Estimates, from a fitted model

For each compound: ML-estimated modulus of compression [GPa]; ML-estimated volume per atom [Å³]
Na0.75K0.25H is 19.9, 16.30
Pb3Cr2(SiO4)3 is 110, 12.65
Sn2As3 is 51, 24.0
BaCo2(SeO4)2·H2O is 49.0, 12.63
Zr2Fe3 is 135, 15.55
Pr0.4Ho0.6 is 37.1, 32.1
EuOsSn3 (I4mm) is 73, 23.9
B48C2N2 is 194, 7.48
Ce3In0.8Ni1.89Sn6.2 is 77, 24.0
NaIn2AgSe4 is 36.7, 27.7
Rb2SBr6 is 15.7, 31.7
EuAsSe3 is 41.9, 25.7
LaNi4Sb12 is 86, 23.0
GdZnO3 is 153, 12.14
Tb5Mg3 is 41.2, 28.7
Ba2Tb4YAgTe10 is 42.2, 32.3
Mn0.1Sb0.9O2 is 99, 12.77
CsNb3I15Br is 11.0, 39.9
EuGe0.36B0.12Pd3 is 120, 17.39
TeY1.9La0.1O4 is 101, 15.66
Be4Si2Se7(SeH)2 is 31.6, 20.3
TiMoAlC is 178, 13.22
Ni0.9Cr0.1 is 195, 11.01
Al0.8556N0.0744B2 is 170, 8.54
GaW3N5 is 282, 10.89
Sn(Mo3O4)2 is 150, 12.34
titanium monofluoride is 85, 12.57
MnCo is 168, 11.82
CoInNi2 is 155, 13.06
CsEr3Hg2Se7 is 39.5, 27.9
Zn0.77Be0.23Te is 54, 26.7
Ba3NbO6 (No. 14) is 93, 17.00